Machine-learning estimates, not calculations

compound	symmetry	case	functional	remark	result
alpha-Ge	-	Ti-vacancy complex	ML-estimated HSE06	-	binding energy (positive if they attract) (between neutral defects) 0.82 eV
diamond cubic Si	-	substitutional Ag atom paired with vanadium in an interstitial position	ML-HSE06	-	binding energy (positive if they attract) (Ag_Si(-1) + vanadium_i(+1) → Ag_Si–vanadium_i(0)) 1.85 eV
tetragonal SrTiO<sub>3</sub>	-	Ga dopant on an O site paired with a Nb dopant on a Sr site	ML-estimated HSE06	-	binding energy (positive if they attract) (Fermi level at the host's own trapped hole's level) -0.06 eV
ordered Hf<sub>0.5</sub>Zr<sub>0.5</sub>O<sub>2</sub>	Pc	Ga dopant on a Hf site paired with a Na dopant on a Zr site, ordered alloy	ML-HSE06	shallow levels aren't counted	transition level above valence band (-2/-4) 1.98 eV
2H-MoS2	P63/mmc	Ti on Mo's site next to Y on Mo's site	ML-estimated HSE06	-	binding energy (positive if they attract) (Ti_Mo(-2) + Y_Mo(-1) → Ti_Mo–Y_Mo(-3)) -0.64 eV
sapphire (Al<sub>2</sub>O<sub>3</sub>)	-	As dopant on an O site paired with a Te dopant on an O site	surrogate HSE06	shallow levels aren't counted	transition level above valence band (+1/0) 3.35 eV
β-Ga<sub>2</sub>O<sub>3</sub>	C2/m	S dopant on an O site paired with a Sc dopant on a Ga site	ML-HSE06	-	binding energy (positive if they attract) (S_O(+4) + Sc_Ga(0) + h⁺ → S_O–Sc_Ga(+5)) 0.24 eV
YOF	R-3m	Hf migration by the interstitial mechanism, rhombohedral, charge +2	surrogate HSE06	-	migration barrier 1.97 eV
zinc blende GaP	-	Hf hopping between interstitial positions, charge state +2	surrogate r2SCAN	-	migration barrier 1.69 eV
alpha-quartz SiO<sub>2</sub>	-	Na dopant on a Si site paired with F in an interstitial position	ML-predicted HSE06	shallow levels aren't counted	transition level above valence band (-3/-4) 4.9 eV
wurtzite GaN	-	F dopant on a N site paired with a Hf dopant on a Ga site	ML-predicted HSE06	shallow levels aren't counted	transition level above valence band (+3/+1) 1.89 eV
CdTe	F-43m	Ta migration by the interstitial mechanism, zinc-blende, charge +4	ML-HSE06	-	migration barrier 1.62 eV
rock salt TiN	-	vacancy-mediated Re diffusion on the N sublattice	estimated r2SCAN	-	migration barrier 3.91 eV
ZrSiO4	I41/amd	Ge migration by the interstitial mechanism, zircon-type, charge -2	ML-predicted r2SCAN	-	migration barrier 0.74 eV
Si2N2O	Cmc21	C migration by the interstitial mechanism, orthorhombic, charge 0	surrogate HSE06	-	migration barrier 1.66 eV
4H-SiC	-	vacancy-mediated Ni diffusion on the C sublattice, charge state +2	ML-estimated r2SCAN	-	migration barrier 4.74 eV